Sr2CoGa8 (P4/mmm) by ML-r²SCAN (remark: without LO-TO splitting) => highest phonon wavenumber at q = 0 (without LO–TO splitting) 237 cm^-1
NbCaO3 (R-3c) by ML-r²SCAN (remark: without LO-TO splitting) => highest phonon wavenumber at q = 0 (without LO–TO splitting) 714 cm^-1
InCuAsO5 (P42/m) by ML-r²SCAN (remark: without LO-TO splitting) => highest phonon wavenumber at q = 0 (without LO–TO splitting) 834 cm^-1
SnBaTl2Te4 (I-42m) by ML-r²SCAN+rVV10 (remark: without LO-TO splitting) => highest phonon wavenumber at q = 0 (without LO–TO splitting) 175 cm^-1
Y2Li2B2TeO10 (P-1) by ML-r²SCAN (remark: without LO-TO splitting) => highest phonon wavenumber at q = 0 (without LO–TO splitting) 1371 cm^-1
Al4NiZnO8 (R3m) by ML-r²SCAN+U (remark: without LO-TO splitting) => highest phonon wavenumber at q = 0 (without LO–TO splitting) 800 cm^-1
Ga2GePo (P2) by ML-r²SCAN (remark: without LO-TO splitting) => highest phonon wavenumber at q = 0 (without LO–TO splitting) 266 cm^-1
AgInSiTe4 (Amm2) by ML-r²SCAN+rVV10 (remark: without LO-TO splitting) => highest phonon wavenumber at q = 0 (without LO–TO splitting) 354 cm^-1
AlSe2 (Pa-3) by ML-r²SCAN (remark: without LO-TO splitting) => highest phonon wavenumber at q = 0 (without LO–TO splitting) 294 cm^-1
Mg2Se3SO12F4 (P-1) by ML-r²SCAN+rVV10 (remark: without LO-TO splitting) => highest phonon wavenumber at q = 0 (without LO–TO splitting) 1119 cm^-1
Fe5CrP6O24 (R3) by ML-r²SCAN+U (remark: without LO-TO splitting) => highest phonon wavenumber at q = 0 (without LO–TO splitting) 1208 cm^-1
NaH (sodium hydride) (R-3) by ML-r²SCAN+rVV10 (remark: without LO-TO splitting) => highest phonon wavenumber at q = 0 (without LO–TO splitting) 830 cm^-1
W3Se2S12 (P1) by ML-r²SCAN (remark: without LO-TO splitting) => highest phonon wavenumber at q = 0 (without LO–TO splitting) 503 cm^-1
Hf2PaV3As3 (Pnma) by ML-r²SCAN (remark: without LO-TO splitting) => highest phonon wavenumber at q = 0 (without LO–TO splitting) 302 cm^-1
AgSi2S4 (C2/m) by ML-r²SCAN+rVV10 (remark: without LO-TO splitting) => highest phonon wavenumber at q = 0 (without LO–TO splitting) 593 cm^-1
FeTcSi (F-43m) by ML-r²SCAN (remark: without LO-TO splitting) => highest phonon wavenumber at q = 0 (without LO–TO splitting) 357 cm^-1
Pb2TeO5 (P1) by ML-r²SCAN+U (remark: without LO-TO splitting) => highest phonon wavenumber at q = 0 (without LO–TO splitting) 747 cm^-1
Ba2MnHfO6 (R-3m) by ML-r²SCAN+U (remark: without LO-TO splitting) => highest phonon wavenumber at q = 0 (without LO–TO splitting) 772 cm^-1
CoNi2S4 (Fd-3m) by ML-r²SCAN (remark: without LO-TO splitting) => highest phonon wavenumber at q = 0 (without LO–TO splitting) 382 cm^-1
CdB2O4 (R-3c) by ML-r²SCAN+rVV10 (remark: without LO-TO splitting) => highest phonon wavenumber at q = 0 (without LO–TO splitting) 1434 cm^-1
CrTa6Hf3SmC9 (C2/m) by ML-r²SCAN (remark: without LO-TO splitting) => highest phonon wavenumber at q = 0 (without LO–TO splitting) 721 cm^-1
Al2Ca2GeO7 (P21) by ML-r²SCAN (remark: without LO-TO splitting) => highest phonon wavenumber at q = 0 (without LO–TO splitting) 913 cm^-1
AuAlCaBa2 (R-3c) by ML-r²SCAN (remark: without LO-TO splitting) => highest phonon wavenumber at q = 0 (without LO–TO splitting) 224 cm^-1
Fe2Ca4O7 (P3) by ML-r²SCAN (remark: without LO-TO splitting) => highest phonon wavenumber at q = 0 (without LO–TO splitting) 711 cm^-1
K9Nb4Ag3O16 (P-1) by ML-r²SCAN (remark: without LO-TO splitting) => highest phonon wavenumber at q = 0 (without LO–TO splitting) 835 cm^-1
Ca2RaBaS4 (Imma) by ML-r²SCAN+rVV10 (remark: without LO-TO splitting) => highest phonon wavenumber at q = 0 (without LO–TO splitting) 273 cm^-1
Ti3SnO8 (P1) by ML-r²SCAN (remark: without LO-TO splitting) => highest phonon wavenumber at q = 0 (without LO–TO splitting) 810 cm^-1
ZnMg2YP3 (P63/mmc) by ML-r²SCAN (remark: without LO-TO splitting) => highest phonon wavenumber at q = 0 (without LO–TO splitting) 396 cm^-1
NbVO5 (P21/c) by ML-r²SCAN+U+rVV10 (remark: without LO-TO splitting) => highest phonon wavenumber at q = 0 (without LO–TO splitting) 1050 cm^-1
In3Mg3Li3C6F20 (P3) by ML-r²SCAN (remark: without LO-TO splitting) => highest phonon wavenumber at q = 0 (without LO–TO splitting) 1601 cm^-1
FeSc2O4 (Imma) by ML-r²SCAN+U (remark: without LO-TO splitting) => highest phonon wavenumber at q = 0 (without LO–TO splitting) 651 cm^-1
Sr5S3O14 (P21/c) by ML-r²SCAN (remark: without LO-TO splitting) => highest phonon wavenumber at q = 0 (without LO–TO splitting) 1122 cm^-1